Estimated by a model fitted to DFT

Pm-3m ScPt(110) on Fm-3m RbH(100) | ML-predicted r2SCAN+rVV10 (remark: this method failed a lab check: work of separation) | work of separation 0.73 J/m²
cubic YP(100)/tetragonal NbIr(101) junction | ML-predicted r2SCAN+rVV10 | work of separation 2.42 J/m²
cubic ZrIr3(110)/cubic HoS(100) junction | ML-predicted r2SCAN+rVV10 | work of separation 3.11 J/m²
cubic TiN(100)/hexagonal LaGa2(10-12) junction | ML-predicted r2SCAN+rVV10 | work of separation 1.58 J/m²